# Properties predicted by machine learning for materials that may not exist (not first-principles results)

[ML-r2SCAN+rVV10] F-43m BeS(110) on I-43m Pd16S7(110) (remark: this method failed a lab check): interfacial work of separation = 1.11 J/m^2
[ML-r2SCAN+rVV10] orthorhombic perovskite BaTiO3(100)/defect chalcopyrite ZnIn2Se4(100) interface (remark: this method failed a lab check): interfacial work of separation = 0.32 J/m^2
[ML-r2SCAN+rVV10] P63mc BeO(10-10) on Pnma LaBO3(100) (remark: this method failed a lab check): interfacial work of separation = 1.38 J/m^2
[ML-r2SCAN+rVV10] bcc Cs(110)/orthorhombic FeAl3Si2(110) interface, coincidence cell 2 (remark: this method failed a lab check): interfacial work of separation = 0.91 J/m^2
[ML-r2SCAN+rVV10] C49 ZrSi2(010)/rhombohedral BaSnF6(01-12) interface (remark: this method failed a lab check): interfacial work of separation = 1.84 J/m^2
[ML-r2SCAN+rVV10] tetragonal SrO2(001)/hexagonal GaN(11-20) interface (remark: this method failed a lab check): interfacial work of separation = 0.82 J/m^2
[ML-r2SCAN+rVV10] hexagonal AuSn(10-10)/rhombohedral CdCN2(01-12) interface (remark: this method failed a lab check): interfacial work of separation = 0.57 J/m^2
[ML-r2SCAN+rVV10] cubic ScSb(100)/rhombohedral CaUO4(11-20) interface (remark: this method failed a lab check): interfacial work of separation = 1.21 J/m^2
[ML-r2SCAN+rVV10] Fm-3m PtIn2(111) on Fd-3m Ge(110), fit 2 (remark: this method failed a lab check): interfacial work of separation = 1.53 J/m^2
[ML-r2SCAN+rVV10] tetragonal Mo2N(001)/hexagonal Ti3Se4(11-20) interface (remark: this method failed a lab check): interfacial work of separation = 1.67 J/m^2
[ML-r2SCAN+rVV10] B32 LiGa(111)/cubic PbS(111) interface, coincidence cell 4 (remark: this method failed a lab check): interfacial work of separation = 1.02 J/m^2
[ML-r2SCAN+rVV10] rhombohedral RbHoSe2(10-14)/orthorhombic ZrGe2(021) interface (remark: this method failed a lab check): interfacial work of separation = 0.64 J/m^2
[ML-r2SCAN+rVV10] β-Co(110)/cubic Ba3SnO(111) interface (remark: this method failed a lab check): interfacial work of separation = 2.22 J/m^2
[ML-r2SCAN+rVV10] cubic BaNbO3(110)/rhombohedral NaTmS2(10-14) interface (remark: this method failed a lab check): interfacial work of separation = 0.88 J/m^2
[ML-r2SCAN+rVV10] cubic ZrO2(110)/hexagonal Ti2AlC(0001) interface (remark: this method failed a lab check): interfacial work of separation = 2.88 J/m^2
[ML-r2SCAN+rVV10] P63mc BeO(10-10) on Cm AlGa3N4(010) [wurtzite (11-20)] (remark: this method failed a lab check): interfacial work of separation = 1.13 J/m^2